Estimated by a model fitted to DFT

formula; symmetry; case; method; remark; result
SiGe, ordered as zinc blende (the real alloy is random); -; nearest-neighbour pair of Al substituting for Si and a single O atom replacing Si; ML-estimated HSE06; shallow levels aren't counted; E(+1/0) − E_VBM 0.42 eV
alpha-Al2O3; R-3c; substitutional tellurium on the oxygen sublattice beside gallium substituting for aluminum; estimated HSE06; shallow levels aren't counted; +1/0 level relative to the VBM 2.09 eV
β-Ga2O3; C2/m; complex of an I_O substitution and a missing O atom; ML-predicted HSE06; shallow levels aren't counted; transition level above valence band (+3/+1) 2.51 eV
3C-SiC; -; first-neighbour pair formed by substitutional Fe on the C site and interstitial Cl; surrogate HSE06; shallow levels aren't counted; thermodynamic +1/-1 level above the valence band 2.03 eV
monoclinic HfO2; P21/c; Hf monovacancy adjacent to As occupying one O site; ML-estimated HSE06; shallow levels aren't counted; ε(-1/-2) − E_V 3.26 eV
Hf0.5Zr0.5O2 in hafnia's polar orthorhombic form, with Hf and Zr in alternate (001) planes; -; complex of carbon replacing a hafnium atom and titanium in place of one hafnium atom; surrogate HSE06; shallow levels aren't counted; location of ε(+2/+1) above the valence band edge 0.77 eV
A-type La2O3; -; Mg_La-O_i pair; ML-HSE06; shallow levels aren't counted; ε(+1/-1) − E_V 1.11 eV
wurtzite AlN; P63mc; complex of Li on the Al site and an O atom at an interstitial site; ML-estimated HSE06; shallow levels aren't counted; +1/0 charge-state transition energy above the VBM 0.6 eV
zircon-type HfSiO4; -; F_O substitution next to K in place of one Si atom; ML-estimated HSE06; shallow levels aren't counted; 0/-1 charge-state transition energy above the VBM 2.28 eV
crystalline InGaZnO4, with Ga and Zn ordered in rows; -; complex of a Ge_Zn substitution and interstitial hydrogen; ML-predicted HSE06; shallow levels aren't counted; +3/+1 ionization level above the VBM 2.91 eV
bixbyite In2O3; -; Mn replacing an In atom paired with W replacing an In atom; ML-predicted HSE06; shallow levels aren't counted; +4/+3 level, VBM-referenced 0.46 eV
α-quartz SiO2; -; O at an interstitial site immediately neighbouring one F atom in place of a host O atom; surrogate HSE06; shallow levels aren't counted; transition level above valence band (+1/0) 1.49 eV
monoclinic ZrO2; P21/c; single Cu atom replacing Zr next to the P_Zr substitutional defect; surrogate HSE06; shallow levels aren't counted; E(+1/0) − E_VBM 0.84 eV
tetragonal SrTiO3; -; Li-on-Sr substitution immediately neighbouring Si at a site normally held by O; ML-predicted HSE06; shallow levels aren't counted; ε(-2/-3) − E_V 2.98 eV
orthorhombic Si2N2O; -; single C atom replacing O immediately neighbouring the Ga_Si substitutional defect; ML-HSE06; shallow levels aren't counted; ε(+2/+1) above the valence band maximum 0.85 eV
β-Si3N4; -; nearest-neighbor pair of yttrium replacing a silicon atom and germanium at a silicon site; ML-predicted HSE06; shallow levels aren't counted; transition level above valence band (-1/-3) 5.01 eV
c-BAs; -; Ti_B substitution paired with a N_i interstitial; ML-predicted HSE06; shallow levels aren't counted; ε(+1/0) referenced to the valence band edge 0.03 eV